Neural-network predictions for real and hypothetical materials (not simulated directly)

[ML-r²SCAN+rVV10] CsRuO2F (space group Cm): incompressibility = 61 GPa
[ML-DFT (PBEsol)] V3B (space group Fm-3m): incompressibility = 230 GPa
[ML-r²SCAN+rVV10] Pb2MgI6 (space group C2/m): incompressibility = 14.9 GPa
[ML-r2SCAN meta-GGA] Ca7MgI6O5 (space group P21/c): incompressibility = 31.6 GPa
[ML-r²SCAN+rVV10] In6Al2SeS7 (space group Pm): incompressibility = 33.0 GPa
[ML-r2SCAN meta-GGA] Ni6Sb8IrS (space group Pmma): incompressibility = 115 GPa
[ML-DFT (PBEsol)] LiGaTi2O6 (space group C2/m): incompressibility = 113 GPa
[ML-r2SCAN meta-GGA] Pr6VHg3C2O18 (space group P-1): incompressibility = 89 GPa